crystal & symmetry & system & method & remark & result \\
\hline
CaSn$_{0.75}$Ti$_{0.25}$O$_{3}$–Sr$_{0.5}$Pb$_{0.5}$ZrO$_{3}$ heterointerface, pseudomorphic on Y$_{0.5}$Bi$_{0.5}$LuO$_{3}$(001) & - & - & an ML model of a dielectric-dependent hybrid + spin-orbit coupling & this method failed a lab check & conduction-band offset (second layer minus the first layer) 0.63 eV \\
TiS$_{2}$ contact to ML WSSe (Se side down) & - & - & ML-r2SCAN+rVV10 with HSE06 band edges & this method failed a lab check & electron barrier height 2.02 eV \\
DyRbS$_{2}$ & R$\bar{3}$m & substitutional zirconium on the dysprosium site & ML-r2SCAN+rVV10 with HSE06 band edges & further charges may be stable; 4f levels left out & trap level E$_{t}$ − E$_{v}$ (0/+) 2.55 eV \\
Lu$_{2}$O$_{3}$(110) (Ia$\bar{3}$) on top of InPS$_{4}$(100) (I$\bar{4}$) & - & - & ML-r2SCAN+rVV10 with HSE06 band edges & - & valence-band offset (film minus the substrate) -0.01 eV \\
C7H14PtFO2 & P21/m & - & ML-r2SCAN+rVV10 & - & effective hole mass 11.0 m₀ \\
CoLa$_{6}$Cl$_{10}$(1$\bar{1}$2) slab & P$\bar{1}$ & from the bulk band edges & ML-r2SCAN+rVV10 & - & E$_{vac}$ − E$_{VBM}$ 3.64 eV \\
Zr$_{0.59}$As$_{0.41}$ glass (ρ = 1.993 g/cm³) & - & - & ML-r2SCAN+rVV10 & a learned potential made the glass & modulus of elasticity 104 GPa \\
BaZrN$_{2}$(001) (P4/nmm) on top of ZnPtF$_{6}$(01$\bar{1}$2) (R$\bar{3}$) & - & - & ML-r2SCAN+rVV10 with HSE06 band edges & - & valence-band offset (film minus the substrate) 2.96 eV \\
Na3BN2 & P21/c & B vacancy & ML-r2SCAN with HSE06 band edges & further charges may be stable & trap level E$_{t}$ − E$_{v}$ (-/0) 2.57 eV \\
VTe$_{2}$ contact to ML WSSe (Se side down) & - & - & ML-r2SCAN+rVV10 & - & work per unit area to rigidly separate the interface 0.29 J/m2 \\
Nb$_{2}$TiSr$_{2}$Rb$_{2}$O$_{10}$ & Ccc2 & rubidium–niobium anti-site defect pair, charge: 0 & ML-DFT (r2SCAN) & - & antisite pair formation energy (nearby sites) 4.22 eV \\
Mg$_{2}$AgCoBa$_{4}$ & P$\bar{6}$m2 & - & ML-r2SCAN+rVV10 & - & G-modulus 5.4 GPa \\
Al$_{2}$Ag$_{2}$TeS$_{3}$ & C2 & sulfur antisite on the aluminum site & ML-hybrid DFT (HSE06) & further charges may be stable & trap level E$_{t}$ − E$_{v}$ (0/+) 0.67 eV \\
ZnCu$_{2}$SiBi$_{4}$ & I$\bar{4}$2m & - & ML-r2SCAN+rVV10 & - & G-modulus 19.1 GPa \\
K$_{2}$As$_{2}$Se$_{3}$S & P$\bar{1}$ & - & ML-r2SCAN+rVV10 & - & effective hole mass 2.80 m₀ \\
LaFeO$_{3}$(100) (Pnma)/Ti$_{5}$Te$_{4}$(100) (I4/m) interface & - & - & ML-r2SCAN+rVV10 & this method failed a lab check & work of separation per unit area 1.01 J/m2 \\